Machine-learning estimates, not calculations

Within ML-r2SCAN+rVV10, BaHCl(001) deposited on Rb₂O(100) is found to have a work of separation per unit area of 0.2 J/m².